Estimates for ideal, clean interfaces

## Pm-3n V₃Sb (100)/Im-3m tungsten (100)
estimated r²SCAN+rVV10 results
work of separation (WoS): 5.46 J/m²